Properties predicted by machine learning for possibly hypothetical materials:

ML-r2SCAN meta-GGA gives La5YSi2O13 (P2/c) a P-wave velocity VP of 5.87 km/s.
ML-r2SCAN meta-GGA predicts that Ti4InN (Cmcm) has a P-wave velocity VP of 6.18 km/s.
ML-r2SCAN meta-GGA predicts that Y3Pt2CuIn3 (P-62m) has a P-wave velocity VP of 4.19 km/s.
ML-r2SCAN meta-GGA predicts that Zn3Co2B6Ir4 (Cm) has a P-wave velocity VP of 5.41 km/s.
ML-r2SCAN meta-GGA predicts that PbCuPO4(OH) (Pnma) has a P-wave velocity VP of 4.26 km/s.
ML-r2SCAN meta-GGA predicts that TaV4Mo (F-43m) has a P-wave velocity VP of 6.07 km/s.
ML-r2SCAN+U gives K2NaMnF6 (I4/mmm) a P-wave velocity VP of 5.10 km/s.
ML-r2SCAN meta-GGA predicts that Y4Ni2Pd5 (P2/m) has a P-wave velocity VP of 4.33 km/s.
ML-r2SCAN meta-GGA gives NaV3Ga9S16 (R3m) a P-wave velocity VP of 4.76 km/s.
ML-r2SCAN meta-GGA predicts that Ca2ScCu12Ni3 (P-4m2) has a P-wave velocity VP of 5.00 km/s.
ML-r2SCAN meta-GGA gives SrMg4In2Ge4 (I-4m2) a P-wave velocity VP of 4.43 km/s.
ML-r2SCAN meta-GGA gives MnInBi4S8 (F-43m) a P-wave velocity VP of 3.50 km/s.
ML-r2SCAN meta-GGA predicts that Y6ON5 (C2/m) has a P-wave velocity VP of 7.53 km/s.
ML-r2SCAN meta-GGA predicts that SrSi6 (Cmcm) has a P-wave velocity VP of 7.02 km/s.
ML-r2SCAN+U predicts that Ni2Mn3O7 (P-1) has a P-wave velocity VP of 7.17 km/s.
ML-r2SCAN meta-GGA predicts that Y2Pd2Ag (P4/mbm) has a P-wave velocity VP of 4.06 km/s.
ML-r2SCAN meta-GGA gives Ta2TiNb2Si4 (Pmm2) a P-wave velocity VP of 6.56 km/s.
ML-r2SCAN meta-GGA gives SrY2Ga3GePd3 (P4mm) a P-wave velocity VP of 4.16 km/s.
ML-r2SCAN meta-GGA predicts that LaSc2O6 (C2/m) has a P-wave velocity VP of 6.60 km/s.
ML-r2SCAN meta-GGA predicts that V4ZnInAl2 (R-3m) has a P-wave velocity VP of 5.79 km/s.
ML-r2SCAN meta-GGA gives Sc2Hf3Sn (P-3m1) a P-wave velocity VP of 4.08 km/s.
ML-r2SCAN meta-GGA predicts that La3Mg3Ge8 (P-3m1) has a P-wave velocity VP of 4.50 km/s.
ML-r2SCAN meta-GGA gives HfCoGa (Pnma) a P-wave velocity VP of 4.42 km/s.
ML-r2SCAN meta-GGA predicts that Ca2AuAg6 (P-3m1) has a P-wave velocity VP of 3.32 km/s.
ML-r2SCAN meta-GGA gives Ti2Rh3Cu2 (C2/m) a P-wave velocity VP of 5.59 km/s.
ML-r2SCAN meta-GGA predicts that HfTiCuLa (P4mm) has a P-wave velocity VP of 3.95 km/s.
ML-r2SCAN+U gives K4Rb2Fe3F15 (P2_12_12_1) a P-wave velocity VP of 4.05 km/s.
ML-r2SCAN+U gives Bi2NiMnO6 (R3) a P-wave velocity VP of 4.94 km/s.
ML-r2SCAN meta-GGA predicts that Mg5Co4Ru (P4/mmm) has a P-wave velocity VP of 5.44 km/s.
ML-r2SCAN+U predicts that Mn3Ga3CoO9 (R3) has a P-wave velocity VP of 6.85 km/s.
ML-r2SCAN meta-GGA predicts that V2TaSb (P-1) has a P-wave velocity VP of 5.07 km/s.
ML-r2SCAN+rVV10 gives F5H12CuIN2S (P-1) a P-wave velocity VP of 3.47 km/s.